In place of calculations or measurements, all entries below give a machine-learned model's estimate of what the named method would yield. Some random noise has been added.

Here the relaxed interfacial work of separation for Sb(0001) on TaN-terminated ε-TaN-type TaN(11-21) with H at a dose of 8.6e14 cm^-2 between them (remark: this method has passed no lab check, and failed one on pairs that react) is given by surrogate r2SCAN+rVV10 as 0.8 J/m^2.
As for the In_Si substitutional defect sitting between the Rh2Si film and the Si(110) surface (remark: an idealized interface), the best-site segregation energy with surrogate r2SCAN comes out at -1.2 eV.
The entry for As on O's site next to interstitial Ru in rhombohedral LaAlO3 (R-3c) records the surrogate HSE06 association energy for neutral pair from neutral constituents (positive if bound) as 3.7 eV.
The surrogate HSE06 functional places the E<sub>b</sub> (neutral defects, positive if bound) for a B–B defect pair (B<sub>i</sub>–B<sub>i</sub>) in cubic Sc<sub>2</sub>O<sub>3</sub> at 1.3 eV.
Going by surrogate HSE06, the binding energy (energy released when two neutral defects form a neutral pair) for one Ag atom in place of a host W atom as a nearest neighbour of Br on the Se sublattice in single-layer WSe2 should be about 1.9 eV.
If surrogate HSE06 is used for the Si–Mg complex (SiO–MgGe) in α-quartz germanium(IV) oxide, the resulting Eb (neutral pair from neutral constituents, isolated defects minus complex) is 7.75 eV.
At the surrogate HSE06 level, the total binding energy (fully separated minus clustered, neutral charge states throughout) for a cluster of two Sb substituted next to a vacancy in diamond-cubic Ge (Fd-3m) is 3.0 eV.
What does surrogate r2SCAN give for the work of separation of the Co(0001)/MgWO4(010) stack with S at an areal density of 5.8 nm^-2 between the layers (remark: not checked against measurements)? 0.2 J/m^2.
What does surrogate r2SCAN give for the dopant segregation energy (best interface site relative to the semiconductor interior, negative if the interface is preferred) of a substitutional P atom at the interface that Si(100) forms with GdSi2 (remark: an idealized interface)? -1.41 eV.
The predicted binding energy (neutral pair from neutral constituents, isolated defects minus complex) for W on Zr's site next to interstitial Zr in ZrSiO4 (I41/amd), using surrogate HSE06, is 4.7 eV.
Modelling the As-on-Ge substitution at the plane of contact between Rh and Ge(100) (remark: an idealized interface) with surrogate r2SCAN, one finds that the segregation energy per atom (most stable interface position minus a position inside the semiconductor) is about -1.2 eV.
According to surrogate r2SCAN, the interfacial work of separation (both surfaces relaxed, impurity retained by the one that binds it more strongly) for Pt3Sn(111) on MgF2(101) with 3.0e14 Mg atoms per square centimetre between them (remark: not checked against measurements) equals about 0.6 J/m^2.
For the work of separation after relaxation for an overlayer of Ru(0001) on BaSO4(100) with C at 5.2 atoms per nm² at the buried interface (remark: this method failed a lab check: a work of adhesion's change between two substrates), the surrogate r2SCAN+rVV10 value is 0.54 J/m^2.
The short answer is that the surrogate HSE06 total binding energy (fully separated minus clustered, neutral charge states throughout) for a dopant-vacancy complex of composition Sn3AsV in diamond cubic elemental silicon (Fd-3m) is about 3.9 eV.
Here the incremental binding energy (separate cluster and interstitial minus the combined complex, all neutral) for the complex formed when Ru at an interstitial site joins a complex of one vacancy and one As on adjoining lattice sites in α-germanium is given by surrogate HSE06 as 3.7 eV.
When a Fe–Hf defect pair (Feᵢ–Hfᵢ) in monoclinic HfO₂ (P2₁/c) is treated with surrogate HSE06, the binding energy (positive means attraction) for neutral pair from neutral constituents is 0.0 eV.
